Output of a DFT surrogate (not simulated directly):

ML-r²SCAN run on NiZr5C6 (C2/m), neutral C vacancy, C-rich finished: formation energy = 0.24 eV
ML-r²SCAN run on In1 N1 Ti3 (Cmcm), neutral N monovacancy, N-rich growth conditions finished: formation energy = 4.92 eV